ML-r2SCAN meta-GGA gives IrZrLa2Ge4 (space group Amm2, No. 38) an estimated bandgap energy of 0.00 eV.
ML-r2SCAN meta-GGA gives a-Si-Mg-O-N (cation ratio Si:Mg = 89:11, N/(N+O) = 0.17) (remark: a learned potential made the glass) a formation energy per atom of -2.53 eV/atom.
ML-r2SCAN meta-GGA predicts that Ga6InZn4AlGe6 (space group R3, No. 146) has a bulk modulus K of 62 GPa.
ML-r²SCAN with HSE06 band edges predicts that H_i in VSbO4 (vanadium antimonate) (space group P21/m, No. 11) (remark: further charges may be stable) has a (+/0) defect level above the top of the valence band of 1.87 eV.
ML-r2SCAN meta-GGA gives YScO4 (space group P21/m, No. 11) (remark: without LO-TO splitting) a maximum zone-center phonon frequency (no LO-TO splitting) of 924 1/cm.
ML-r²SCAN+rVV10 gives MgAcNa2I3Cl4 (space group Pbam, No. 55) an E_form of -2.04 eV/atom.
ML-r2SCAN meta-GGA gives Pt2Mn4Y (space group P42/mnm, No. 136) a plasma frequency ωp of 2.40 eV.
ML-HSE06 hybrid DFT predicts that Rh2Ta3Sc9Mg6Pr2S30 (space group Cm, No. 8) (remark: 4f levels left out) has an estimated bandgap energy of 1.15 eV.
ML-r²SCAN+rVV10 with HSE06 band edges gives SrSb2O6(11-20) [P-31m] grown on TiO2(100) [P42/mnm] a hole barrier from the film into the substrate of -1.29 eV.
ML-r2SCAN meta-GGA predicts that an amorphous SiO2–HfO2 dielectric stack incorporating a layer of Mg–Ta–O with cation fractions of 50% Mg and 50% Ta (remark: a learned potential made the glass; this method failed a lab check; the HfO2 is largely crystalline) has a threshold voltage shift ΔVth of -0.162 V.
ML-r2SCAN meta-GGA gives the (111) facet of HfO2 (hafnium(IV) oxide) (space group Fm-3m, No. 225) an IP of 7.12 eV.
ML-r²SCAN+rVV10 gives the NbPd2S2 bilayer (remark: this method failed a lab check) an energy per unit area required to separate the layers of 0.427 J m-2.
ML-r2SCAN meta-GGA predicts that Ni3Ga8Yb2Ca (space group R3m, No. 160) has an E_form of -0.53 eV/atom.
ML-r²SCAN+rVV10 with HSE06 band edges predicts that the Pt(111)/Sr2TiO4(001) interface has a Schottky barrier to the conduction band of 1.41 eV.
ML-r²SCAN with HSE06 band edges gives Ra_Sb in GaRa2SbS5 (space group Pnma, No. 62) (remark: further charges may be stable) a (+/0) defect level above the top of the valence band of 0.66 eV.
ML-r2SCAN meta-GGA gives the SnPd2As4Te (010) surface (space group Pnnm, No. 58) an E_vac − EF of 4.84 eV.
ML-r2SCAN meta-GGA predicts that the RhLaN3 (171) surface (space group Cmmm, No. 65) has an E_vac − EF of 3.26 eV.
ML-r²SCAN+U predicts that UNiBi2O6 (space group P1, No. 1) has an E_form of -1.99 eV/atom.
ML-r2SCAN meta-GGA gives the Cu–Co antisite pair in CuCoZr (space group Cmcm, No. 63) (charge: 0) a defect formation energy E_form of a closely spaced antisite pair of 0.11 eV.
ML-r2SCAN meta-GGA gives the Ce4Al4Pt3 (031) surface (space group Ibam, No. 72) a surface energy σ of 1.16 J m-2.
ML-r²SCAN with HSE06 band edges gives a vanadium-on-indium substitution in In4RaTe7 (space group Pc, No. 7) (remark: further charges may be stable) a (+/0) defect level above the top of the valence band of 0.23 eV.
ML-r2SCAN meta-GGA predicts that Hf in the Ni matrix (T = 600 K) has a free energy change per solute atom on segregation from the bulk to grain boundaries of -0.90 eV.
ML-HSE06 + spin-orbit coupling gives the Al0.6875In0.3125P/In0.0625Al0.3125Ga0.625P heterojunction grown on In0.75Al0.25P(110) (remark: this method failed a lab check) a hole barrier from the first layer into the second layer of -0.29 eV.
ML-r²SCAN+rVV10 predicts that Sn15H15BrO6 (space group P21) has a hole effective mass mh* of 1.41 m₀.
ML-r²SCAN on a learned potential's paths predicts that gold diffusion via vacancies in Au16Ca6N (space group Im-3m, No. 229) (path: the easiest) has a barrier height for migration of 0.38 eV.
ML-r2SCAN meta-GGA gives Ga8Mn4La (space group I4/mmm, No. 139) a plasma frequency ωp of 2.93 eV.
ML-r2SCAN meta-GGA gives Sr2KIO6 (space group I4/m, No. 87) an E_form of -1.93 eV/atom.
ML-r2SCAN meta-GGA gives the (11-22) surface of KHf4Nb8C8P8 (space group P3m1) a surface energy σ of 1.32 J m-2.
an ML model of the study of a defect (r²SCAN+rVV10, against HSE06's band edges) gives H_i in Ag3TaPo4 (space group P-43m, No. 215) (remark: further charges may be stable) a defect formation energy at mid-gap under the most favorable growth conditions of 1.39 eV.
ML-r2SCAN meta-GGA gives Sb in the Ag matrix (T = 750 K) a free energy change per solute atom on segregation from the bulk to grain boundaries of -0.15 eV.
ML-r²SCAN with HSE06 band edges gives Cr_Mg in MgCu2SiSe2S2 (space group Fmm2, No. 42) (remark: further charges may be stable) a (0/−) defect level above the top of the valence band of 1.76 eV.
ML-r2SCAN meta-GGA predicts that neutral V_Re in ReTi8N7 (space group Fm-3m, No. 225) (Re-rich) has a ΔEf of 0.20 eV.